Estimates, from a fitted model

For each compound: ML-estimated Debye temperature [kelvin]; ML-estimated modulus of compression [GPa]; ML-estimated maximum zone-centre phonon frequency [cm⁻¹]; ML-estimated melting temperature T_m [kelvin]; ML-estimated coefficient of thermal conductivity [W/(m K)]
Pr2Rh3Al9: 413 120 390 1671 13
Ta16MnTe6S2: 214 90 320 1866 2.5
B1 Cl1 O2: 279 15 1400 414 5.4
Cr2 Gd1 H3 O6: 530 130 2100 1439 2.6
Li2TaGe3Se4S2: 236 36 390 991 1.0
In3 S2 Se3 Tl1: 170 30 320 1018 0.70
Co0.19Au0.81: 184 160 180 1166 54
Mo4 Rh2 Se8: 242 70 340 1351 2.7